Estimated by a model fitted to DFT

zinc-blende InP (F-43m), interstitial N beside a Co_i interstitial by ML-HSE06 → binding energy (positive if they attract) (Co_i(+1) + N_i(-1) → Co_i–N_i(0)) 1.01 eV
cuprite Cu2O, Ca_Cu-Sn_Cu pair by surrogate HSE06 → binding energy of the +2 complex -0.27 eV
diamond cubic Si, Zn substituting for Si and the Cl_i defect on neighbouring sites by ML-HSE06 → binding energy (positive if they attract) (between neutral defects) 2.12 eV
4H-SiC, Al occupying one Si site paired with interstitial F at nearest-neighbour distance by surrogate HSE06 → binding energy, neutral complex from neutral partners 2.75 eV
hexagonal La2O3, one C atom in place of a host La atom adjacent to one Ta atom in place of a host La atom by estimated HSE06 → binding energy for C_La(-3) + Ta_La(+2) → C_La–Ta_La(-1) 1.62 eV
rutile SnO2, Cu_i-Mn_i complex by ML-HSE06 → binding energy (attraction positive) for Cu_i(+2) + Mn_i(+2) → Cu_i–Mn_i(+4) -0.91 eV
2H-AlN, interstitial lithium next to an oxygen interstitial by ML-predicted HSE06 → binding energy for Li_i(+1) + O_i(-2) → Li_i–O_i(-1) 1.7 eV
β-Ga2O3 (C2/m), single O vacancy immediately neighbouring the Ca-on-Ga substitution by ML-HSE06 → binding energy for Ca_Ga(-1) + v_O(0) → Ca_Ga–v_O(-1) 0.31 eV